Pd (Fm-3m), dilute Ni solute | ML-r²SCAN | heat of solution from its element 0.0 eV